Within ML-r²SCAN+rVV10 shifted to the HSE06 gap, triclinic Cu3In2AlTe6 (space group P1, #1) is found to have a 589 nm refractive index of 3.7.
Within ML-r²SCAN shifted to the HSE06 gap, trigonal BiSrPO6 (space group P312, #149) is found to have a 589 nm refractive index of 2.0.
monoclinic BiCa2SbO6 (space group P21/m, #11) was studied in ML-r²SCAN shifted to the HSE06 gap + SOC, where its 589 nm refractive index equals 2.3.
Within ML-r²SCAN shifted to the HSE06 gap, melilite-type Be2Sm2GeO7 is found to have a 589 nm refractive index of 1.9.
hexagonal Rb2S2 (space group P-62m, #189) was studied in ML-r²SCAN+rVV10 shifted to the HSE06 gap, where its 589 nm refractive index equals 1.8.
Nb3O7F (space group Pnma) was studied in ML-r²SCAN shifted to the HSE06 gap, where its 589 nm refractive index equals 2.3.
triclinic Hg14Mg7K14Te2Se29 (space group P-1, #2) was studied in ML-r²SCAN+rVV10 shifted to the HSE06 gap, where its 589 nm refractive index equals 2.7.
Within ML-r²SCAN shifted to the HSE06 gap, orthorhombic Ir2RuBa4S10 (space group Cmc21, #36) is found to have a 589 nm refractive index of 2.9.
Within ML-r²SCAN shifted to the HSE06 gap, tetragonal AlCsF4 (space group I4/mcm, #140) is found to have a 589 nm refractive index of 1.4.
monoclinic NpSc2Tl2Se6 (space group C2/m, #12) was studied in ML-r²SCAN+rVV10 shifted to the HSE06 gap, where its 589 nm refractive index equals 3.1.
Within ML-r²SCAN shifted to the HSE06 gap, FePSe (space group P21/c) is found to have a 589 nm refractive index of 5.0.
Within ML-r²SCAN+U+rVV10 shifted to the HSE06 gap, trigonal CrPbNaCl6 (space group P312, #149) is found to have a 589 nm refractive index of 2.0.